Surrogate-model predictions

When TiSe2(0001) on Zr2Ni(101) is calculated with surrogate r2SCAN+rVV10, the work of separation is 2.1 J/m².
When Sc2C(01-11) on K(111) is calculated with surrogate r2SCAN+rVV10, the work of separation is 0.55 J/m².
When C2/m CoGe(100) on I4/mmm In(110) is calculated with surrogate r2SCAN+rVV10, the work of separation is 1.89 J/m².
We ran surrogate r2SCAN+rVV10 on P42/mnm V8N(100) on Cmcm CaTi2O4(021) and found that its work of separation is 3.59 J/m².
When Fe(110) on GaP(110) is calculated with surrogate r2SCAN+rVV10 (remark: this method failed a lab check: work of separation), the work of separation is 2.49 J/m².
When P4/mmm TiAl(110) on P6222 NbSi2(0001) is calculated with surrogate r2SCAN+rVV10, the work of separation is 3.58 J/m².
We ran surrogate r2SCAN+rVV10 on WC(10-10) on NbAs2(001) and found that its work of separation is 3.55 J/m².
When P-4m2 HgCdTe2(100) [zincblende (110)] on P-4m2 Si3Ge(112) [diamond structure (110)] is calculated with surrogate r2SCAN+rVV10, the work of separation is 1.33 J/m².
We ran surrogate r2SCAN+rVV10 on WN(0001) on Ta2C(01-11) and found that its work of separation is 5.48 J/m².
We ran surrogate r2SCAN+rVV10 on Ca(100) on BaHfN2(001) (remark: this method failed a lab check: work of separation) and found that its work of separation is 1.17 J/m².
When Zn(0001) on BeO(11−20) (wurtzite structure) is calculated with surrogate r2SCAN+rVV10 (remark: this method failed a lab check: a work of adhesion's change between two substrates), the work of separation is 0.35 J/m².
When BaWO4(001) with a Ru(0001) overlayer is calculated with surrogate r2SCAN+rVV10 (remark: this method failed a lab check: a work of adhesion's change between two substrates), the work of separation is 0.92 J/m².
When Amm2 KNbO3(100) on P-4m2 Ga2AsP(100) [zincblende (110)] is calculated with surrogate r2SCAN+rVV10, the work of separation is 0.42 J/m².
We ran surrogate r2SCAN+rVV10 on monoclinic MoO2(10-1) on Ir3Si4(100) and found that its work of separation is 2.13 J/m².
When P6/mmm NbB2(0001) on R-3c GaF3(01-12) is calculated with surrogate r2SCAN+rVV10 (remark: this method failed a lab check: work of separation), the work of separation is 2.06 J/m².
When Pt2Si(112) on LiNbO2(0001) is calculated with surrogate r2SCAN+rVV10 (remark: this method failed a lab check: work of separation), the work of separation is 1.16 J/m².